Surrogate-model predictions

Formula	Theory	Remark	Result
cubic TiN(100) on rhombohedral NaInS₂(101̄1)	ML-r²SCAN+rVV10	this method failed a lab check: work of separation	separation work 0.5 J/m^2
orthorhombic CuSe₂(010) on cubic HgF₂(111)	ML-r²SCAN+rVV10	this method failed a lab check: work of separation	separation work 0.7 J/m^2
cubic Nb(111) on tetragonal YB₄(100)	ML-r²SCAN+rVV10	-	separation work 3 J/m^2
cubic RuAl(100) on cubic BaS(100)	ML-r²SCAN+rVV10	this method failed a lab check: work of separation	separation work 1.8 J/m^2
hexagonal Ti₂AlN(101̄0) on monoclinic NbAs₂(101̄)	ML-r²SCAN+rVV10	-	separation work 1.5 J/m^2
Fm-3m GeTe(100) on Cmcm InI(010)	ML-r²SCAN+rVV10	-	separation work 0.3 J/m^2
tetragonal MgH₂(100) on cubic SrTiO₃(100)	ML-r²SCAN+rVV10	-	separation work 0.9 J/m^2
R-3m PtCoO2(0001) on P6/mmm YSi2(10-11)	ML-r²SCAN+rVV10	-	separation work 5.2 J/m^2
monoclinic NbTe₂(101̄) on hexagonal Ti(101̄0)	ML-r²SCAN+rVV10	-	separation work 2.2 J/m^2
P213 PdGa(110) on I41/amd Sn(110)	ML-r²SCAN+rVV10	-	separation work 2.1 J/m^2
tetragonal AgAuF₄(100) on trigonal Cs₂PtC₂(101̄0)	ML-r²SCAN+rVV10	-	separation work 0.9 J/m^2
cubic VN(100) on hexagonal ThNi₂(101̄1)	ML-r²SCAN+rVV10	-	separation work 2.3 J/m^2
cubic CoGa(110) on orthorhombic YSi(010)	ML-r²SCAN+rVV10	-	separation work 2.4 J/m^2
Be(0001) on Si3N4(10−10) (β-silicon nitride structure)	ML-r²SCAN+rVV10	this method failed its lab check	ideal work of separation (W_sep) 2.1 J/m^2
cubic HoTl(111) on tetragonal RuO₂(100)	ML-r²SCAN+rVV10	-	separation work 4.8 J/m^2
monoclinic NbSb₂(201̄) on trigonal Tm₂O₂S(011̄1)	ML-r²SCAN+rVV10	this method failed a lab check: work of separation	separation work 1.1 J/m^2
rhombohedral Ti₈C₅(011̄2) on tetragonal TiH₂(112)	ML-r²SCAN+rVV10	-	separation work 3.1 J/m^2
tetragonal LaCuOS(102) on cubic KH(110)	ML-r²SCAN+rVV10	-	separation work 0.7 J/m^2
rhombohedral Zr₃O(0001) on hexagonal WSe₂(0001)	ML-r²SCAN+rVV10	this method failed a lab check: work of separation	separation work 1.9 J/m^2
hexagonal BeO(101̄0) on orthorhombic GeSe(100)	ML-r²SCAN+rVV10	-	separation work 0.4 J/m^2
trigonal Ta₂N(101̄0) on orthorhombic Co₂Si(001)	ML-r²SCAN+rVV10	-	separation work 4 J/m^2
hexagonal Er(0001) on hexagonal NbB₂(101̄1)	ML-r²SCAN+rVV10	-	separation work 3.5 J/m^2
orthorhombic PdF₄(100) on trigonal HfS₂(0001)	ML-r²SCAN+rVV10	-	separation work 0.4 J/m^2
cubic ZrMo₂(100) on orthorhombic BiTi₈O₇(010)	ML-r²SCAN+rVV10	-	separation work 2.6 J/m^2
hexagonal Ti₃Al(0001) on trigonal MgAl₂C₂(0001)	ML-r²SCAN+rVV10	this method failed a lab check: work of separation	separation work 2.3 J/m^2
hexagonal Ru(0001) on cubic RbI(110)	ML-r²SCAN+rVV10	this method failed a lab check: work of separation	separation work 0.6 J/m^2
hexagonal Hf(101̄1) on rhombohedral LiRhO₂(0001)	ML-r²SCAN+rVV10	this method failed a lab check: work of separation	separation work 1.7 J/m^2
orthorhombic TlI(001) on trigonal SrMg₂As₂(0001)	ML-r²SCAN+rVV10	-	separation work 0.5 J/m^2
Pb(001)/Ta-terminated Ta₂N(101̄1) (ε-Fe2N type) interface	ML-r²SCAN+rVV10	this method has passed no lab check, and failed one on pairs that react	ideal work of separation (W_sep) 2.7 J/m^2
hexagonal Nb₃Se₄(112̄0) on hexagonal SrPd₅(101̄0)	ML-r²SCAN+rVV10	-	separation work 1.8 J/m^2
tetragonal SrS₂(112) on orthorhombic NiFe₂O₄(100) [spinel (110)]	ML-r²SCAN+rVV10	-	separation work 1.3 J/m^2
orthorhombic YSi(010) on tetragonal WSi₂(101)	ML-r²SCAN+rVV10	-	separation work 2.8 J/m^2